Neural-network predictions (not calculations)

We ran ML-DFT-r2SCAN on Ag2Ba2HfSe5 in C2/m, monoclinic and found that its high-frequency dielectric constant ε_∞ (r2SCAN) is 8.
When Li3Mn2O6Ta in P42/mnm, tetragonal is calculated with ML-r2SCAN+U and HSE06, the clamped-ion dielectric permittivity ε(∞) is 3.9.
When RbKPb2F6 in Cc is calculated with ML-DFT-HSE06, the clamped-ion dielectric permittivity ε(∞) is 2.5.
When Bi2S12Te3 in C2/c, monoclinic is calculated with ML-DFT-HSE06, the clamped-ion dielectric permittivity ε(∞) is 8.
When zinc metatitanate in P21, monoclinic is calculated with ML-DFT-r2SCAN, the high-frequency dielectric constant ε_∞ (r2SCAN) is 5.2.
When Ag3AsO4 in Pmn21 is calculated with ML-HSE06, on the structure from r2SCAN, the HSE06 electronic dielectric constant is 4.1.
We ran ML-DFT-HSE06 on LiTlS in R-3m and found that its clamped-ion dielectric permittivity ε(∞) is 6.9.
We ran ML-DFT-HSE06 on AsBiO3 in P2/c, monoclinic and found that its clamped-ion dielectric permittivity ε(∞) is 4.7.